Estimates for ideal, clean interfaces

Compound & Method & Remark & W$_{sep}$ [J/m2] \\
\hline
ScB$_2$(0001) (P6/mmm)/SrF$_2$(111) (Fm$\bar{3}$m) stack & ML-r2SCAN+rVV10 & this method failed a lab check: work of separation & 0.8 \\
KAlF$_4$(001) (P4/mbm)/SiO$_2$(100) (P4$_1$2$_1$2) stack & ML-r2SCAN+rVV10 & - & 0.5 \\
Al(100) (Fm$\bar{3}$m)/W$_2$B(211) (I4/mcm) stack & ML-r2SCAN+rVV10 & - & 3.8 \\
Au(111) (Fm$\bar{3}$m)/Hf$_2$S(0001) (P6$_3$/mmc) stack & ML-r2SCAN+rVV10 & - & 3.9 \\
P-4m2 AlInP2(001) [zincblende (100)] on P-3m1 CaZn2As2(10-11) & ML-r2SCAN+rVV10 & - & 1.1 \\
Nb(110) (Im$\bar{3}$m)/NbTe$_2$(20$\bar{1}$) (C2/m) stack & ML-r2SCAN+rVV10 & - & 2 \\
ThCl$_4$(001) (I4$_1$/amd)/KSmS$_2$(10$\bar{1}$4) (R$\bar{3}$m) stack & ML-r2SCAN+rVV10 & - & 0.6 \\
PrN(100) (Fm$\bar{3}$m)/ZnAl$_2$O$_4$(100) (Fd$\bar{3}$m) stack & ML-r2SCAN+rVV10 & - & 2 \\
FeAs$_2$(101) (Pnnm)/CsCl(100) (Pm$\bar{3}$m) stack & ML-r2SCAN+rVV10 & - & 0.5 \\
Pm-3m TiRu(111) on Fd-3m ZnGa2O4(111) & ML-r2SCAN+rVV10 & this method failed a lab check: work of separation & 3.5 \\
BaF$_2$(111) (Fm$\bar{3}$m)/B(10$\bar{1}$1) (R$\bar{3}$m) stack & ML-r2SCAN+rVV10 & - & 1.7 \\
F-43m BN(110) on Pbam Pb3O4(100) & ML-r2SCAN+rVV10 & - & 0.9 \\